Machine-learning estimates, not calculations

Formula & Method & Remark & Work of separation [J/m²] \\
\hline
Fm-3m YH2(111) on Fm-3m Li3Sb(111) & ML-predicted r²SCAN+rVV10 & this method failed a lab check: work of separation & 0.8 \\
MAX-phase V2GaC (0001)/orthorhombic Pd2B (101) stack & ML-predicted r²SCAN+rVV10 & - & 4.8 \\
cubic CdTe (100)/cubic SrTe (100) stack & ML-predicted r²SCAN+rVV10 & - & 0.6 \\
tetragonal BaNb7O9 (001)/cubic MgAl2O4 (100) stack & ML-predicted r²SCAN+rVV10 & this method failed a lab check: work of separation & 1.9 \\
Fm-3m DyH2(111) on Fd-3m Ti2C(100) & ML-predicted r²SCAN+rVV10 & - & 2.1 \\
cubic YIr2 (110)/orthorhombic Ir2Si (010) stack & ML-predicted r²SCAN+rVV10 & - & 4.6 \\
tetragonal Sn (110)/A15 W (111) stack & ML-predicted r²SCAN+rVV10 & - & 3.9 \\
cubic HfB12 (100)/orthorhombic ZrSi (010) stack & ML-predicted r²SCAN+rVV10 & - & 3.5 \\
cubic Nb3Ge (100)/cubic YZn (110) stack & ML-predicted r²SCAN+rVV10 & - & 3.2 \\
Sb (0001)/MoSi2 (110) interface & ML-predicted r²SCAN+rVV10 & this method has passed no lab check, and failed one on pairs that react & 1.3 \\
Fd-3m MgCu2(111) on Fm-3m ErAs(100) & ML-predicted r²SCAN+rVV10 & - & 2 \\
P42/mnm CoGa3(001) on Fm-3m CaTe(100) & ML-predicted r²SCAN+rVV10 & this method failed a lab check: work of separation & 1.1 \\
tetragonal TiAl (110)/cubic MgS (100) stack & ML-predicted r²SCAN+rVV10 & this method failed a lab check: work of separation & 0.8 \\
Tl (0001)/Sn-terminated SrSnO3 (010) interface & ML-predicted r²SCAN+rVV10 & this method failed a lab check: a work of adhesion's change between two substrates & 0.9 \\
hexagonal WC (10-10)/CrB-type NiB (110) stack & ML-predicted r²SCAN+rVV10 & - & 4 \\
monoclinic As2Te3 (100)/orthorhombic Cu2ZnSiS4 (110) stack & ML-predicted r²SCAN+rVV10 & - & 0.3 \\
rhombohedral RbTmO2 (10-14)/scheelite-type SrZnF4 (101) stack & ML-predicted r²SCAN+rVV10 & - & 1 \\
Co2Si-type Ni2Ge (100)/monoclinic SrSiO3 (11-1) stack & ML-predicted r²SCAN+rVV10 & this method failed a lab check: work of separation & 0.8 \\
bct In (101)/monoclinic As2S3 (010) stack & ML-predicted r²SCAN+rVV10 & this method failed a lab check: work of separation & 0.4 \\
cubic YMg (100)/cubic MgS (100) stack & ML-predicted r²SCAN+rVV10 & this method failed a lab check: work of separation & 1.5 \\
hexagonal BN (0001)/rhombohedral Sb2Te2Se (0001) stack & ML-predicted r²SCAN+rVV10 & - & 0.3 \\
cubic TmAu (111)/trigonal Co2AlSi2 (0001) stack & ML-predicted r²SCAN+rVV10 & - & 2.9 \\
cubic RbBr (100)/inverse perovskite K3AuO (100) stack & ML-predicted r²SCAN+rVV10 & - & 0.3 \\
Cu (111)/B-terminated ScB2 (0001) interface & ML-predicted r²SCAN+rVV10 & this method has passed no lab check, and failed one on pairs that react & 4.2 \\